Surrogate-model predictions

an α-Al (100)/cubic MnSe (100) stack was studied in surrogate r²SCAN+rVV10 (remark: this method failed a lab check: work of separation), where its ideal work of separation equals 0.99 J/m^2. a hexagonal Re (10-11)/rhombohedral BaGeF6 (10-10) stack was studied in surrogate r²SCAN+rVV10 (remark: this method failed a lab check: work of separation), where its ideal work of separation equals 0.58 J/m^2.